Approximate values from a learned model for real and hypothetical materials (not first-principles results).

When F on Se's site in Sr2GaAlSe5 (space group Cmc21) is calculated with ML-HSE06 (remark: further charges may be stable), the (+/0) charge transition level above the VBM is 2.2 eV.

We ran ML-r²SCAN+rVV10 on C₁₀H₁₂CdN₁₀O₄S₂ (space group P2₁/c) and found that its compression modulus is 18 GPa.

When P63/mmc Nb2AlC(0001) on Aem2 P2SeS5(100) is calculated with ML-r²SCAN+rVV10 with HSE06 band edges (remark: this method failed a lab check), the Schottky barrier Φ_n is 1.8 eV.

We ran ML-r2SCAN on ScNi₃Ag₂ intermetallic (space group P6/mmm) and found that its estimated band-gap energy is 0.0 eV.